Surrogate-model predictions

ML-predicted r2SCAN+rVV10 predicts that P-6m2 NbN (10-12) covered by Im-3m Na (110) has a work of separation of 1.7 J/m².

ML-predicted r2SCAN+rVV10 gives P63/mmc CuScO2 (10-10) covered by P-3m1 MgBr2 (0001) a work of separation of 0.25 J/m².

ML-predicted r2SCAN+rVV10 gives R-3m LaCuO2 (01-12) covered by Pm-3m Ti3AlC (100) (remark: this method failed a lab check: work of separation) a work of separation of 2.21 J/m².

ML-predicted r2SCAN+rVV10 predicts that I-43m Ca4Al6O13 (100) covered by Pm-3m TiRu (100) (remark: this method failed a lab check: work of separation) has a work of separation of 2.44 J/m².

ML-predicted r2SCAN+rVV10 predicts that C2/m TaSb2(20-1) on P43212 ZnP2(001) (remark: this method failed a lab check: work of separation) has a work of separation of 0.62 J/m².

ML-predicted r2SCAN+rVV10 gives P63/mmc La (0001) covered by P63/mcm Hf5Ge3 (10-10) a work of separation of 2.63 J/m².

ML-predicted r2SCAN+rVV10 predicts that Pm-3m TbHg (100) covered by I4/mcm W2B (101) has a work of separation of 3.83 J/m².

ML-predicted r2SCAN+rVV10 gives C2/m Sc2Si2O7 (010) covered by P42/mnm MgH2 (110) a work of separation of 1.31 J/m².